Provenance: each value below was estimated by a machine-learned model emulating the named method, and none was calculated or measured. Some random noise has been added.

Checked the estimated r2SCAN meta-GGA segregation energy (final minus initial energy as the dopant leaves the semiconductor interior for the best interface site) for an interstitial Au atom at the CoSi₂/Si(111) interface (remark: an idealized interface) and got -1.3 eV.
We report the estimated HSE06 hybrid DFT binding energy of the complex (neutral pair from neutral constituents, energy cost of separating the pair) for the tungsten–cobalt complex (W_Ge–Coᵢ) in germanium (Ge) as about 1.8 eV.
The value we adopt for the estimated HSE06 hybrid DFT interstitial binding energy (relative to the existing neutral cluster and a distant neutral interstitial, positive if bound) of Ge containing one H atom in an interstitial position attached to a complex of one vacancy and one As on adjoining lattice sites is 2.3 eV.
For V_Sr–Ni_Sr in antiferrodistortive strontium titanate, we find the estimated HSE06 hybrid DFT binding energy of the complex (neutral pair from neutral constituents, positive means attraction) to be 2.4 eV.
In the case of the Mo<sub>Ge</sub>–Be<sub>Ge</sub> complex in diamond-cubic Ge (Fd-3m), the pairing energy for neutral defects (positive means attraction) from estimated HSE06 hybrid DFT is 0.2 eV.
In estimated r2SCAN meta-GGA, the work of adhesion (energy per area to part the interface into relaxed surfaces, leaving the impurity where the energy is lower) associated with anti-anatase-type Mo₂N(001) covered first with an amount of P equivalent to 0.33 ML and then with CuPd(110) (remark: not checked against measurements) is about 2.21 J/m².
System: the Mg(0001)/CrB-type YSi(010) interface after the addition of O at a coverage of 1/3 ML (remark: this method has passed no lab check, and failed one on pairs that react); functional: estimated r2SCAN+rVV10; interfacial work of separation: 1.6 J/m².
The estimated HSE06 hybrid DFT result for the E_bind for neutral pair from neutral constituents (positive = bound) of interstitial Sc next to interstitial Ti in HfO2 (Pca21) is about -0.4 eV.
For the Zn(0001)/CrB-type TaB(111) junction incorporating 13.5 atoms of Mn per square nanometre (remark: not checked against measurements), the work of separation (relaxed separated slabs minus the joined interface, per unit area, with the impurity on its preferred side) at the estimated r2SCAN meta-GGA level of theory is 3.6 J/m².
System: the Sb-on-Mo substitution in the first coordination shell of a single S adatom in MoS₂ monolayer (remark: all defects neutral); functional: estimated HSE06 hybrid DFT; binding energy: about 0.7 eV.
Checked the estimated r2SCAN+rVV10 work of separation after relaxation for CuPd(110)/delafossite-type PtCoO₂(11-20) with 11.3 atoms/nm² of S between film and substrate (remark: this method has passed no lab check, and failed one on pairs that react) and got 1.71 J/m².
The estimated HSE06 hybrid DFT value of the E_bind (energy released on pairing) for neutral defects for a nearest-neighbor Li_i–Zn_i pair in zinc-blende boron arsenide is about 0.8 eV.
